ML-r2SCAN gives the (1-11) surface of Zn5Ga10Ge5As6P14 (P1) an E_surf of 0.88 J/m2.